Machine-learning estimates, not calculations

Calculations on Zr diffusing interstitially in TiO2 [I41/amd, no. 141] (anatase, q = +2) with ML-estimated r²SCAN yield a migration barrier of 1.37 eV. Calculations on C migration by the interstitial mechanism in GeO2 [P42/mnm] (rutile, charge -2) with surrogate r²SCAN yield a migration barrier of 1.66 eV. With ML-r²SCAN, we obtain for Fe diffusing interstitially in AlN [P63mc, no. 186] (wurtzite, q = +3) a migration barrier of 2.09 eV. Calculations on Ba diffusing interstitially in SrTiO3 [I4/mcm, no. 140] (tetragonal, q = +2) with estimated r²SCAN yield a migration barrier of 1.73 eV.